# Learned estimates of DFT results for known or invented materials

According to ML-r2SCAN, amorphous Si76Hf20S4 oxide (remark: a learned potential made the glass) has a static relative permittivity of 5.3.
At the ML-r2SCAN level, melt-quenched amorphous Al₂O₃–HfO₂–La₂O₃ (26.1 mol% Al₂O₃, 50.7 mol% HfO₂, 23.1 mol% La₂O₃) (remark: a learned potential made the glass) shows a static relative permittivity of 18.
According to ML-r2SCAN, melt-quenched amorphous Al₂O₃–HfO₂–ZrO₂ (25 mol% Al₂O₃, 41.2 mol% HfO₂, 33.8 mol% ZrO₂) (remark: a learned potential made the glass) has a static relative permittivity of 16.
According to ML-r2SCAN, amorphous Zn65Si35 oxide (remark: a learned potential made the glass) has a static relative permittivity of 9.
At the ML-r2SCAN level, melt-quenched amorphous SiO₂–Al₂O₃–GeO₂ (63.4 mol% SiO₂, 24.2 mol% Al₂O₃, 12.4 mol% GeO₂) (remark: a learned potential made the glass) shows a static relative permittivity of 5.3.
According to ML-r2SCAN, amorphous In55Mg36Ga9 oxide (remark: a learned potential made the glass) has a static relative permittivity of 14.
According to ML-r2SCAN, melt-quenched amorphous TiO₂–MgO–Al₂O₃–In₂O₃ (63.6 mol% TiO₂, 20.8 mol% MgO, 9.8 mol% Al₂O₃, 5.8 mol% In₂O₃) (remark: a learned potential made the glass) has a static relative permittivity of 20.
According to ML-r2SCAN, melt-quenched amorphous Zr₃₆Te₅₇Se₇ (at.%) (remark: a learned potential made the glass) has a static relative permittivity of 21.
At the ML-r2SCAN level, amorphous Cu87Al13 oxynitride with 35% N (remark: a learned potential made the glass) shows a static relative permittivity of 14.
According to ML-r2SCAN, melt-quenched amorphous Ge₃₄Te₁₉S₄₇ (at.%) (remark: a learned potential made the glass) has a static relative permittivity of 10.
At the ML-r2SCAN level, amorphous Hf67Zr20Si7Y6 oxide (remark: a learned potential made the glass) shows a static relative permittivity of 19.
According to ML-r2SCAN, melt-quenched amorphous In₂O₃–SiO₂–ZnO (49.3 mol% In₂O₃, 35.8 mol% SiO₂, 14.9 mol% ZnO) (remark: a learned potential made the glass) has a static relative permittivity of 13.
At the ML-r2SCAN level, melt-quenched amorphous Ta₂O₅–La₂O₃–HfO₂ (50 mol% Ta₂O₅, 28.6 mol% La₂O₃, 21.4 mol% HfO₂) (remark: a learned potential made the glass) shows a static relative permittivity of 20.
At the ML-r2SCAN level, melt-quenched amorphous ZnO–Al₂O₃–SnO₂–In₂O₃ (59.4 mol% ZnO, 26.5 mol% Al₂O₃, 11.6 mol% SnO₂, 2.6 mol% In₂O₃) (remark: a learned potential made the glass) shows a static relative permittivity of 11.
According to ML-r2SCAN, melt-quenched amorphous In₂O₃–TeO₂–ZrO₂ (47.1 mol% In₂O₃, 48.5 mol% TeO₂, 4.4 mol% ZrO₂) (remark: a learned potential made the glass) has a static relative permittivity of 17.
At the ML-r2SCAN level, melt-quenched amorphous N₂₅Si₇₅ (ρ = 2.577 g/cm³) (remark: a learned potential made the glass) shows a static relative permittivity of 16.
According to ML-r2SCAN, melt-quenched amorphous ZrO₂–SiO₂–CaO (48 mol% ZrO₂, 36 mol% SiO₂, 16 mol% CaO) (remark: a learned potential made the glass) has a static relative permittivity of 13.
At the ML-r2SCAN level, melt-quenched amorphous Si₀.₈Al₀.₁₅Ba₀.₀₅ON₀.₅₉ (remark: a learned potential made the glass) shows a static relative permittivity of 6.8.
At the ML-r2SCAN level, melt-quenched amorphous P₂O₅–HfO₂ (88.7 mol% P₂O₅, 11.3 mol% HfO₂) (remark: a learned potential made the glass) shows a static relative permittivity of 5.5.
At the ML-r2SCAN level, amorphous Si78Zr13Al9 oxynitride with 62% N (remark: a learned potential made the glass) shows a static relative permittivity of 9.
At the ML-r2SCAN level, amorphous Y79B16Ge5 oxide (remark: a learned potential made the glass) shows a static relative permittivity of 16.
At the ML-r2SCAN level, melt-quenched amorphous SnO₂–SiO₂–In₂O₃ (45.9 mol% SnO₂, 36.5 mol% SiO₂, 17.6 mol% In₂O₃) (remark: a learned potential made the glass) shows a static relative permittivity of 11.
At the ML-r2SCAN level, melt-quenched amorphous Al₂O₃–SiO₂–La₂O₃ (49.6 mol% Al₂O₃, 34.7 mol% SiO₂, 15.7 mol% La₂O₃) (remark: a learned potential made the glass) shows a static relative permittivity of 10.
At the ML-r2SCAN level, melt-quenched amorphous SiO₂–TiO₂–CaO (52 mol% SiO₂, 37 mol% TiO₂, 11 mol% CaO) (remark: a learned potential made the glass) shows a static relative permittivity of 9.
At the ML-r2SCAN level, melt-quenched amorphous Al₂O₃–ZrO₂–HfO₂ (37.9 mol% Al₂O₃, 40 mol% ZrO₂, 22.1 mol% HfO₂) (remark: a learned potential made the glass) shows a static relative permittivity of 15.
According to ML-r2SCAN, melt-quenched amorphous Nb₁₂Ge₁₈Te₇₀ (at.%) (remark: a learned potential made the glass) has a static relative permittivity of 27.
According to ML-r2SCAN, melt-quenched amorphous SiO₂–Y₂O₃–GeO₂ (71.3 mol% SiO₂, 14.9 mol% Y₂O₃, 13.8 mol% GeO₂) (remark: a learned potential made the glass) has a static relative permittivity of 7.3.
At the ML-r2SCAN level, amorphous Hf60Sc17Nb16Y7 oxide (remark: a learned potential made the glass) shows a static relative permittivity of 20.
At the ML-r2SCAN level, melt-quenched amorphous SnO₂–In₂O₃–Ta₂O₅ (74.2 mol% SnO₂, 18.2 mol% In₂O₃, 7.5 mol% Ta₂O₅) (remark: a learned potential made the glass) shows a static relative permittivity of 16.
According to ML-r2SCAN, melt-quenched amorphous HfO₂–Nb₂O₅–SiO₂–Al₂O₃ (72.5 mol% HfO₂, 12.3 mol% Nb₂O₅, 10.5 mol% SiO₂, 4.7 mol% Al₂O₃) (remark: a learned potential made the glass) has a static relative permittivity of 17.
At the ML-r2SCAN level, amorphous Si95Ba5 oxynitride with 66% N (remark: a learned potential made the glass) shows a static relative permittivity of 8.
At the ML-r2SCAN level, melt-quenched amorphous In₁₉Ge₂₇Te₂₁Se₃₃ (at.%) (remark: a learned potential made the glass) shows a static relative permittivity of 23.